Estimates, from a fitted model

Columns: ML-estimated E_g [electron volts]; ML-estimated highest optical phonon frequency [cm⁻¹]; ML-estimated melting temperature T_m [K]
Sb2Te2.15S0.85 (space group R-3m), 0.38 200 873
In0.9Ga0.1As0.7P0.3, 0.77 320 1174
SrGa2P4O14, 5.94 1200 1348
In0.95Ga0.05As, 0.45 230 1145
AsTe3Tl3, 0.80 190 573
K2CaV4O12 (space group P4/nbm), 2.89 1000 1162
NaH5C6SBr2O4, 3.44 3100 496
Zn2MnO4, 2.01 660 1551